Surrogate-model predictions for materials that may not exist:

Calculations on HfNbNi6 (space group Pmm2) with ML-r2SCAN yield a ρλ figure of merit along the worst transport axis of 22.4 ×10⁻¹⁶ Ω m².
Calculations on Hf₂Zr₃Co (space group #123) with ML-r2SCAN yield a ρλ figure of merit along the worst transport axis of 22.6 ×10⁻¹⁶ Ω m².
Calculations on Sc5Tm3 (space group Pmm2) with ML-r2SCAN yield a ρλ figure of merit along the worst transport axis of 40.4 ×10⁻¹⁶ Ω m².
Calculations on ScInGa4 (space group I4/mcm) with ML-r2SCAN yield a ρλ figure of merit along the worst transport axis of 16.7 ×10⁻¹⁶ Ω m².
Calculations on Ca₅GeSr₄ (space group #123) with ML-r2SCAN yield a ρλ figure of merit along the worst transport axis of 43.9 ×10⁻¹⁶ Ω m².
With ML-r2SCAN, we obtain for Sr₃Ge₆As₃Rh₃WN₄ (space group #160) a ρλ figure of merit along the worst transport axis of 167 ×10⁻¹⁶ Ω m².
With ML-r2SCAN, we obtain for NdCu₂In₄ (space group #62) a ρλ figure of merit along the worst transport axis of 42.9 ×10⁻¹⁶ Ω m².
With ML-r2SCAN, we obtain for YZrNi₂Ge₂C (space group #8) a ρλ figure of merit along the worst transport axis of 27.3 ×10⁻¹⁶ Ω m².
With ML-r2SCAN, we obtain for Al₈CuSiIr₃ (space group #142) a ρλ figure of merit along the worst transport axis of 33.1 ×10⁻¹⁶ Ω m².
Calculations on HfTi4Cu (space group P4/mmm) with ML-r2SCAN yield a ρλ figure of merit along the worst transport axis of 19.4 ×10⁻¹⁶ Ω m².
Calculations on Ni₂GaAl₄ (space group #166) with ML-r2SCAN yield a ρλ figure of merit along the worst transport axis of 19.8 ×10⁻¹⁶ Ω m².
With ML-r2SCAN, we obtain for Ba₄In₉Ag₄Pd (space group #189) a ρλ figure of merit along the worst transport axis of 34.4 ×10⁻¹⁶ Ω m².
With ML-r2SCAN, we obtain for MgIr2Sc (space group C2/m) a ρλ figure of merit along the worst transport axis of 17.0 ×10⁻¹⁶ Ω m².
Calculations on Y₃Ta₄Si₄Rh₂ (space group #52) with ML-r2SCAN yield a ρλ figure of merit along the worst transport axis of 52 ×10⁻¹⁶ Ω m².
With ML-r2SCAN, we obtain for FeCo₆Al₅ (space group #131) a ρλ figure of merit along the worst transport axis of 50.2 ×10⁻¹⁶ Ω m².
With ML-r2SCAN, we obtain for TiPtPdGa (space group I-4m2) a ρλ figure of merit along the worst transport axis of 55 ×10⁻¹⁶ Ω m².
Calculations on AgAu₅Al₆ (space group #12) with ML-r2SCAN yield a ρλ figure of merit along the worst transport axis of 14.2 ×10⁻¹⁶ Ω m².
Calculations on Ti2SNb4 (space group Immm) with ML-r2SCAN yield a ρλ figure of merit along the worst transport axis of 17.6 ×10⁻¹⁶ Ω m².
Calculations on MgVCo₅Pd₅ (space group #123) with ML-r2SCAN yield a ρλ figure of merit along the worst transport axis of 25.2 ×10⁻¹⁶ Ω m².
Calculations on Ba₈Te₃S₄ (space group #12) with ML-r²SCAN+rVV10 yield a ρλ figure of merit along the worst transport axis of 87 ×10⁻¹⁶ Ω m².
Calculations on Y₂Au₄AlSi₃ (space group #115) with ML-r2SCAN yield a ρλ figure of merit along the worst transport axis of 29.0 ×10⁻¹⁶ Ω m².
With ML-r2SCAN, we obtain for Sc₂Rh₂Y (space group #15) a ρλ figure of merit along the worst transport axis of 31.8 ×10⁻¹⁶ Ω m².
With ML-r2SCAN, we obtain for Sc₂Mn₆ZnFe₂Ir₂ (space group #160) a ρλ figure of merit along the worst transport axis of 38.6 ×10⁻¹⁶ Ω m².
Calculations on Mn₄GeAs₃ (space group #25) with ML-r2SCAN yield a ρλ figure of merit along the worst transport axis of 18.8 ×10⁻¹⁶ Ω m².